According to ML-r2SCAN, intermetallic SrNiCuFe [R3m, rhombohedral] has an ε″ (interband, 1.25 eV) of 17.5. According to ML-r²SCAN+rVV10, HgSr2GeO [P4/mmm] has an ε″ (interband, 1.25 eV) of 11.1. According to ML-r2SCAN, Al5GeP4 [I-4] has an ε″ (interband, 1.25 eV) of 2.40. According to ML-r2SCAN, calcium copper germanide (Ca2Cu2Ge) [Fdd2, orthorhombic] has an ε″ (interband, 1.25 eV) of 33.2. According to ML-r2SCAN, SrZn4Sn2 [P63/mmc] has an ε″ (interband, 1.25 eV) of 38.4. According to ML-r2SCAN, intermetallic Ca3Ag2Pd [Cmmm, orthorhombic] has an ε″ (interband, 1.25 eV) of 18.4. At the ML-r²SCAN+rVV10 level, calcium bismuth nitride (Ca9Bi3N2) [P-3m1, trigonal] shows an ε″ (interband, 1.25 eV) of 4.49. According to ML-r2SCAN, vanadium indium chromium sulfide (VInCr4S8) [F-43m, cubic] has an ε″ (interband, 1.25 eV) of 2.25. At the ML-r2SCAN level, titanium zinc boride (Ti4ZnB3) [Pmmm, orthorhombic] shows an ε″ (interband, 1.25 eV) of 24.1. At the ML-r2SCAN level, CaBMo7Rh3 [P222_1, orthorhombic] shows an ε″ (interband, 1.25 eV) of 50.0. At the ML-r2SCAN level, Tm4Mg7Sc6Sb2Au2 [Cmmm, orthorhombic] shows an ε″ (interband, 1.25 eV) of 26.2. According to ML-r²SCAN+rVV10, Sc5Si2Sb2 [Cmce] has an ε″ (interband, 1.25 eV) of 18.2. According to ML-r2SCAN, intermetallic PuRu2 [Fd-3m, cubic] has an ε″ (interband, 1.25 eV) of 57.2. According to ML-r²SCAN+rVV10, La4Ni17Sb5P6 [P2/m, monoclinic] has an ε″ (interband, 1.25 eV) of 24.1. At the ML-r2SCAN level, Ca2Pd5Cu [Pbam] shows an ε″ (interband, 1.25 eV) of 19.8. According to ML-r2SCAN, ordered Ti3SnAs2.5P2.5 [R32, rhombohedral] has an ε″ (interband, 1.25 eV) of 22.6. At the ML-r2SCAN level, Sr2Ir4GaSb3 [P-4m2] shows an ε″ (interband, 1.25 eV) of 26.4. At the ML-r2SCAN level, Y4Nb3GaCo3Mo7 [I4/mmm, tetragonal] shows an ε″ (interband, 1.25 eV) of 37.6. At the ML-r2SCAN level, Hf4MgRu5 [P4/mmm] shows an ε″ (interband, 1.25 eV) of 12.9. According to ML-r2SCAN, intermetallic Cr3V5 [Cmmm, orthorhombic] has an ε″ (interband, 1.25 eV) of 19.1. According to ML-r2SCAN, calcium palladium silicide (CaPd2Si) [Cmcm, orthorhombic] has an ε″ (interband, 1.25 eV) of 21.2. According to ML-r²SCAN+rVV10, Ta12Ti18Fe5Te6Se4 [P-62m] has an ε″ (interband, 1.25 eV) of 30.2. According to ML-r2SCAN, intermetallic CaFe3Zn2 [P6/mmm, hexagonal] has an ε″ (interband, 1.25 eV) of 26.2. At the ML-r2SCAN level, ordered Ca3Cu2B2Br0.75Cl2.25 [R3m, rhombohedral] shows an ε″ (interband, 1.25 eV) of 5.22. According to ML-r2SCAN, intermetallic Y2Al2Zn2Cu9 [P3, trigonal] has an ε″ (interband, 1.25 eV) of 29.5. According to ML-r²SCAN+rVV10, Be5SbSe4 [I4/m, tetragonal] has an ε″ (interband, 1.25 eV) of 2.03. At the ML-r2SCAN level, intermetallic CaPd4Ga6 [P-6m2, hexagonal] shows an ε″ (interband, 1.25 eV) of 37.5. According to ML-r2SCAN, intermetallic YTiAl [I4/mmm, tetragonal] has an ε″ (interband, 1.25 eV) of 28.4. At the ML-r2SCAN level, ruthenium gallium boride (Ru2GaB2) [I4/mmm, tetragonal] shows an ε″ (interband, 1.25 eV) of 6.3. At the ML-r2SCAN level, intermetallic Ti3Fe2 [P4/mmm, tetragonal] shows an ε″ (interband, 1.25 eV) of 25.5. At the ML-r2SCAN level, LaRu [P63/mmc] shows an ε″ (interband, 1.25 eV) of 25.8. At the ML-r2SCAN level, tantalum titanium phosphide (Ta6TiP2) [P-62m, hexagonal] shows an ε″ (interband, 1.25 eV) of 37.1.